Values estimated by a neural network for materials that may not exist:

[ML-r2SCAN+rVV10 with HSE06 band edges] silver manganese indium telluride (AgMn₂InTe₄) in I4̄2m, point defect Inᵢ, in the growth that favours it most (remark: further charges may be stable): defect formation enthalpy with the Fermi energy at midgap = 1.96 eV
[ML-DFT (r2SCAN)] amorphous Si50Y50 oxynitride with 50% N (remark: a learned potential made the glass): ε(0) = 14.5
[ML-r2SCAN with HSE06 band edges] Cu₂Na₄S₃O₉ in P2₁/c, point defect Si_O (remark: further charges may be stable): (0/+) level relative to the valence band maximum = 1.13 eV
[ML-r2SCAN+rVV10] a-(SiO2)0.765(B2O3)0.21(P2O5)0.025 (remark: a learned potential made the glass): elastic modulus (E) = 46.6 GPa
[ML-r2SCAN+rVV10] amorphous H53C24Si16O7 at 2.309 g/cm³ (remark: a learned potential made the glass): elastic modulus (E) = 132 GPa
[ML-r2SCAN+rVV10 with HSE06 band edges] tungsten sulfide (WS₂) in R3m, point defect Cl_S (remark: further charges may be stable): (-/0) level relative to the valence band maximum = 1.49 eV
[ML-r2SCAN+rVV10 with HSE06 band edges] ordered In₀.₅Ga₀.₅Sb in P4̄m2, point defect Gaᵢ, in the growth that favours it most (remark: further charges may be stable): defect formation enthalpy with the Fermi energy at midgap = 1.43 eV
[ML-r2SCAN+rVV10 with HSE06 band edges] Fm-3m ZrC(100) on C2/c Ba2ZnO3(001) (remark: this method failed a lab check): n-SBH = 1.52 eV
[ML-DFT (r2SCAN)] MnAlGa in P63/mmc, neutral Mn vacancy, Mn-rich: formation enthalpy = 0.76 eV
[ML-r2SCAN with HSE06 band edges] barium strontium oxide (BaSr₂O₃) in Immm, point defect Cl_O (remark: further charges may be stable): (0/+) level relative to the valence band maximum = 3.97 eV
[an ML model of a learned potential] a-Ge₀.₁₃As₀.₂₂Se₀.₆₅: density = 4.07 g/cm3
[ML-DFT (PBEsol)] Y2ScZrP4 in P2/m: resistivity ρ at 300 K = 15.3 micro-ohm cm
[ML-r2SCAN+rVV10] C₈H₄ClNi₂IrTl in P2₁/c: predicted bandgap energy = 0.08 eV
[ML-r2SCAN+U] gallium hafnium molybdenum oxide (GaHfMo₃O₈) in P6₃mc, (112̄0)-oriented surface, from the bulk band edges: E_vac − E_VBM = 5.55 eV
[ML-DFT (r2SCAN)] In₇SiAu₂₁O₄₄ in I4₁/a: bulk elastic modulus = 148 GPa
[ML-DFT (r2SCAN)] SiO₂/HfO₂ (amorphous, dipole layer: Ac oxide) (remark: a learned potential made the glass; this method failed a lab check; the HfO2 is largely crystalline): Vth shift = -0.599 V